Rough figures, taken from calculations and perturbed at random.

In approximate r2SCAN meta-GGA, the complex binding energy for N_O^{+} + Si_La^{+} ⇌ (N_O-Si_La)^{2+} (positive if bound) associated with the Si_La-N_O complex in A-La2O3 (remark: the host may rearrange around N_O(+1)) is 0.47 eV.
Next is the Nb_Sn-Ga_Sn complex in tetragonal rutile SnO2, where approximate HSE06 hybrid DFT puts the complex binding energy for E_F at midgap (positive if bound) at about 0.54 eV.
Method: approximate HSE06 hybrid DFT; property: complex binding energy for Ga_Zn^{+} + Si_Ga^{+} ⇌ (Ga_Zn-Si_Ga)^{2+} (positive if bound); structure: Ga on Zn's site next to Si on Ga's site in InGaZnO4 (P2/m, an ordered alloy); value: about -0.6 eV.
Approximate HSE06 hybrid DFT predicts the complex binding energy for F_O^{+} + Ti_Hf^{+} ⇌ (F_O-Ti_Hf)^{2+} (positive if bound) for F on O's site next to Ti on Hf's site in HfO2 (Pca21) to be about 0.4 eV.
